Learned estimates of DFT results for known or invented materials (not first-principles results)

Cmcm Sr2Ta2O7(010) on Fm-3m CaF2(111) | ML-r2SCAN+rVV10 | dipole potential step across the interface: -0.1 eV
monoclinic K4Mg3ZnBi4Se12 (P21/m) | ML-r2SCAN+rVV10 | spacing of the two lowest CBs: 0.2 eV
Sc4BSb2 (I4/mmm) | ML-r²SCAN | unscreened intraband plasma energy: 2.4 eV
monoclinic Pb4PtMoO8 (C2/m) | ML-r2SCAN+U shifted to the HSE06 gap | direct absorption edge (α = 10 μm⁻¹): 3.1 eV